These calculated values have been blurred a little, so none is exact

[approximate HSE06] 3C-SiC, P replacing a Si atom beside B in place of one C atom: pair binding energy (B_C(-1) + P_Si(+1) → B_C–P_Si(0)) = 1.25 eV
[approximate HSE06] cubic Y2O3, Hf in place of one Y atom beside Al at an Y site: fixed-charge binding energy (q = 0) = 0.25 eV
[approximate HSE06] hexagonal GaN, nearest-neighbor pair of Ca on the Ga site and As substituting for N (remark: As_N–Ca_Ga can rearrange into a lower defect): fixed-charge binding energy (q = +2) = 0.97 eV
[approximate HSE06] β-Ga2O3, oxygen interstitial beside aluminum at a gallium site: complex binding energy for total charge 0 = 0.59 eV
[approximate HSE06] tetragonal SrTiO3, F in place of one O atom paired with a F atom occupying an O site (remark: sensitive to the host's soft mode; the perfect host can distort, which the reference lacks): binding energy with pair and constituents neutral = -0.67 eV
[approximate HSE06] α-quartz SiO2 in P3221, fluorine in place of one oxygen atom next to a vacancy on the oxygen site (remark: F_O–v_O(+3) may not be converged): binding energy (positive if they attract) (F_O(+1) + v_O(+2) → F_O–v_O(+3)) = -0.71 eV
[approximate HSE06] 2H-MoS2 in P63/mmc, Cl_S-F_S pair: binding energy (positive if they attract) (Cl_S(0) + F_S(-1) → Cl_S–F_S(-1)) = 0.4 eV
[approximate HSE06] crystalline InGaZnO4, with Ga and Zn ordered in rows, first-neighbour pair formed by a single Si atom replacing Ga and Sn at a site normally held by Ga: binding energy (Fermi level at the valence band's top) = -0.67 eV
[approximate HSE06] monoclinic HfO2 in P21/c, complex of carbon in place of one oxygen atom and a carbon atom occupying an oxygen site (remark: a level of C_O–C_O may be missing): binding energy (positive if they attract) (C_O(0) + C_O(+1) → C_O–C_O(+1)) = 5.85 eV
[approximate HSE06] β-Si3N4, Si substituting for N and a single Mg atom replacing Si on neighbouring sites: fixed-charge binding energy for Mg_Si(-1) + Si_N(+1) → Mg_Si–Si_N(0) = 2.36 eV
[approximate HSE06] wurtzite ZnO in P63mc, Cu on Zn's site next to Si on Zn's site: binding energy at E_F = the conduction band's bottom = 0.98 eV
[approximate HSE06] silicon, O interstitial as a nearest neighbour of a single S atom replacing Si: binding energy (positive if they attract) (Fermi level at the valence band's top) = 0.43 eV
[approximate HSE06] monoclinic ZrO2, Mg on Zr's site next to Sr on Zr's site (remark: the host may rearrange around Mg_Zr–Sr_Zr(0); the host may rearrange around Sr_Zr(0)): binding energy, neutral complex from neutral partners = 0.32 eV
[approximate HSE06] hafnon, HfSiO4, one N atom in place of a host O atom as a nearest neighbour of the F-on-O substitution: association energy for F_O(+1) + N_O(-1) → F_O–N_O(0) = 0.18 eV
[approximate HSE06] rhombohedral LaAlO3, Si on the Al sublattice and Mg on the Al sublattice side by side: Fermi-level-dependent binding energy at the valence band's top = -0.38 eV
[approximate HSE06] wurtzite AlN in P63mc, Be on Al's site next to Y on Al's site (remark: the host may rearrange around Be_Al–Y_Al(+1)): fixed-charge binding energy (q = +1) = 0.78 eV